Properties predicted by machine learning for possibly hypothetical materials (not simulated directly)

- Ni2Si (210)–Li (110) interface: ML-r2SCAN+rVV10 (remark: this method failed a lab check) work of separation 2.4 J/m²
- Au(111) on LaGaO3(120) (orthorhombic perovskite structure): ML-r2SCAN+rVV10 (remark: this method failed a lab check) work of separation 0.8 J/m²
- CoAl(110) on B2O3(01−11) (trigonal boria structure): ML-r2SCAN+rVV10 (remark: this method failed a lab check) work of separation 0.3 J/m²
- Ti-terminated Ti2AlN (0001)–CuAu (101) interface: ML-r2SCAN+rVV10 (remark: this method failed a lab check) work of separation 4.3 J/m²
- Hf(0001) on Na2O(110) (antifluorite structure): ML-r2SCAN+rVV10 (remark: this method failed a lab check) work of separation 2.0 J/m²
- MoB2 (01−12)–Fe (110) interface: ML-r2SCAN+rVV10 (remark: this method failed a lab check) work of separation 4.1 J/m²
- VSi2 (0001)–Fe (110) interface: ML-r2SCAN+rVV10 (remark: this method failed a lab check) work of separation 4.5 J/m²
- β-silicon nitride-type Si3N4 (10−10)–Ir (111) interface: ML-r2SCAN+rVV10 (remark: this method failed a lab check) work of separation 2.4 J/m²
- Na2O (110)–RuAl (110) interface: ML-r2SCAN+rVV10 (remark: this method failed a lab check) work of separation 1.3 J/m²
- LiCl (001)–Os (0001) interface: ML-r2SCAN+rVV10 (remark: this method failed a lab check) work of separation 0.5 J/m²
- Pt2Si (101)–Rh (111) interface: ML-r2SCAN+rVV10 (remark: this method failed a lab check) work of separation 3.4 J/m²
- diamond-type C (001)–Fe (110) interface: ML-r2SCAN+rVV10 (remark: this method failed a lab check) work of separation 4.1 J/m²